Surrogate-model predictions

rhombohedral PdCoO2(01-12)/trigonal SrZn2As2(10-11) interface
functional: estimated r2SCAN+rVV10
remark: this method failed a lab check: work of separation
work of separation: 0.91 J/m²

P4/mmm Ba2Nb5O9(001) on P-6m2 ZrTe(10-10)
functional: estimated r2SCAN+rVV10
work of separation: 0.96 J/m²

γ′-Cu3Al(021)/tetragonal MgSiAs2(110) interface
functional: estimated r2SCAN+rVV10
remark: this method failed a lab check: work of separation
work of separation: 1.63 J/m²

Pnma Ni3B(001) on P63/mmc Mg(10-10)
functional: estimated r2SCAN+rVV10
work of separation: 3.68 J/m²

trigonal La2O3(0001)/trigonal Ho2O2Se(0001) interface
functional: estimated r2SCAN+rVV10
work of separation: 1.99 J/m²

tetragonal Cu2HgSiTe4(001)/rhombohedral KPrS2(10-14) interface
functional: estimated r2SCAN+rVV10
work of separation: 0.55 J/m²

cubic NiMnSb(111)/tetragonal Nb5Te4(100) interface
functional: estimated r2SCAN+rVV10
work of separation: 1.17 J/m²

hexagonal Ta2AlC(0001)/tetragonal BaTiO3(110) interface
functional: estimated r2SCAN+rVV10
remark: this method failed a lab check: work of separation
work of separation: 2.24 J/m²